Ni$_2$CaGe (Im-3) / ML-DFT (r2SCAN) / bulk modulus: 95 GPa